Within ML-r²SCAN, Ni₂Rh (space group Immm) is found to have a formation energy from the elements of 0.0 eV per atom.
Co vacancy in InCoN2 (space group Pmc21) was studied in ML-HSE06 (remark: further charges may be stable), where its (0/+) donor level above the valence band equals 1.1 eV.
the InₓGa₁₋ₓAs (x = 0.25)/In₀.₃₁₂₅Ga₀.₆₈₇₅As₀.₃₁₂₅P₀.₆₈₇₅ heterojunction on a (001) In₀.₁₈₇₅Ga₀.₈₁₂₅As substrate was studied in ML-HSE06+SOC (remark: this method failed a lab check), where its valence band step from the second layer to the first layer equals 0.2 eV.
Within ML-r²SCAN+rVV10, CaMnO₃(010) [Pnma] deposited on SiSe₂(010) [Ibam] (remark: this method failed a lab check) is found to have an ideal work of separation of 0.4 J/m^2.
Within ML-r²SCAN+rVV10, the (041) surface of Na4BaCl6 (space group Cmcm) is found to have an ionisation energy of 6.9 eV.
Within ML-r²SCAN+rVV10, Y2Zr3Pt6Sb6 (space group P21/c) is found to have a m_h* of 0.8 mₑ.
TiIr₃(100) [Pm3̄m] deposited on Sn(101) [I4₁/amd] was studied in ML-r²SCAN+rVV10 (remark: this method failed a lab check), where its ideal work of separation equals 3.7 J/m^2.
Within ML-r²SCAN+rVV10, Ba(ClO₃)₂·H₂O (space group C2/c) is found to have a predicted band gap of 6.0 eV.
CsYb(BH₄)₄ (space group C2/c) was studied in ML-HSE06, where its high-frequency dielectric constant equals 2.3.
Pb₂BiSnS₅ (space group Cmc2₁) was studied in ML-r²SCAN+rVV10, where its formation energy from the elements equals -0.5 eV per atom.
Within ML-HSE06+SOC, the In₀.₁₈₇₅Al₀.₁₂₅Ga₀.₆₈₇₅As₀.₈₇₅Sb₀.₁₂₅/InₓGa₁₋ₓAs (x = 0.5625) heterojunction on a (110) GaP substrate (remark: this method failed a lab check) is found to have a valence band step from the second layer to the first layer of 0.0 eV.
Fddd Sc2S3(001) on P6322 BaAl2O4(0001) was studied in ML-r²SCAN+rVV10 (remark: this method failed a lab check), where its ideal work of separation equals 1.6 J/m^2.
a-Ta₂O₅-GeO₂-TiO₂ (35.1 mol% Ta₂O₅ and 8.1 mol% TiO₂, balance GeO₂) was studied in an ML model of a learned potential, where its density (d) equals 5.1 g/cm³.
AuGa₂ (space group P6₃/mmc) was studied in ML-r²SCAN, where its predicted band gap equals 0.0 eV.
Within ML-r²SCAN+U, the (10-10) surface of Ba2Co2F11 (space group P32) (from the bulk band edges) is found to have an ionisation energy of 8.5 eV.
GdBi₃O₆ (space group P1̄) was studied in ML-r²SCAN+rVV10, where its formation energy from the elements equals -1.9 eV per atom.
Within ML-r²SCAN+rVV10, a-As₂₁Sb₃₆Te₄₃ (remark: a learned potential made the glass) is found to have a Young's modulus of 23 GPa.
amorphous HfO₂ covered by crystalline MoTiN₂ was studied in ML-r²SCAN (remark: a learned potential made the glass), where its work of separation with slabs frozen at the interface geometry equals 2.0 J/m^2.
Within ML-r²SCAN, amorphous HfSiO₄ covered by In₃W (remark: a learned potential made the glass) is found to have a work of separation with slabs frozen at the interface geometry of 0.3 J/m^2.
Within ML-r²SCAN on a learned potential's paths, B interstitial migration in Sc₈Nb₃Ni₁₄B₃₄ (space group P3̄m1) (path: the easiest) is found to have an E_m of 1.2 eV.
Within ML-HSE06+SOC, the Al₀.₃₁₂₅Ga₀.₆₈₇₅As₀.₈₇₅Sb₀.₁₂₅/Hg₀.₀₆₂₅Mg₀.₉₃₇₅S₀.₆₂₅Se₀.₃₇₅ heterojunction on a (001) ZnSe substrate (remark: this method failed a lab check) is found to have a valence band step from the second layer to the first layer of 2.0 eV.
Within an ML model of a dielectric-dependent hybrid+SOC, the KₓAg₁₋ₓNbO₃ (x = 0.5)/KNbₓSb₁₋ₓO₃ (x = 0.5) heterojunction on a (001) LaScO₃ substrate (remark: this method failed a lab check) is found to have a valence band step from the second layer to the first layer of 0.6 eV.
Cs₂RbTi₃FeCo₂O₁₂ (space group P2₁/m) was studied in ML-HSE06, where its predicted band gap equals 3.3 eV.
Within ML-r²SCAN+rVV10 with HSE06 band edges, monolayer InSe on PdBi2 (remark: this method failed a lab check) is found to have a Schottky barrier height for electrons of 0.1 eV.